Compound  Space group  System  Functional  Result
rhombohedral Al$_4$As$_2$HgPd  R$\bar{3}$m, #166  -  ML-r²SCAN  Young's modulus E 79 GPa
Cu2As2O7  P-1  -  ML-r2SCAN+rVV10  predicted minimum direct band gap 1.49 eV
KYHgSe3  Cmcm  -  ML-r2SCAN+rVV10 shifted to the HSE06 gap  E$_{onset}$ (direct absorption, α = 10/μm) 3.12 eV
tetragonal Au$_5$HfIrNi  I4mm, #107  -  ML-r²SCAN  interband part of Im ε(ω) at a photon energy of 3 eV 15.2
monoclinic Ga$_4$O$_6$Se$_2$W  Pm, #6  at 300 K  ML-r²SCAN  κ-weighted median phonon speed 2.66 km s⁻¹
orthorhombic La$_4$OPt$_3$  Pmm2, #25  -  ML-r²SCAN  interband part of Im ε(ω) at a photon energy of 1.5 eV 11.0
tetragonal Au$_4$CoIn$_5$  P4/mmm, #123  -  ML-r²SCAN  550 nm reflectance 74.0 %
monoclinic AuFe$_2$Pt$_4$Rh$_2$Ta  P2/m, #10  -  ML-r²SCAN  reflectance at the dip 59.7 %